Estimated by a model fitted to DFT

crystal	functional	remark	work of interfacial separation [J/m^2]
β-KBiS2 (10-14) grown on cubic NaCl (110)	ML-predicted r2SCAN+rVV10	-	0.37
L10 MnPt (110) grown on tetragonal ZnGeP2 (110)	ML-predicted r2SCAN+rVV10	this method failed a lab check: work of separation	2.14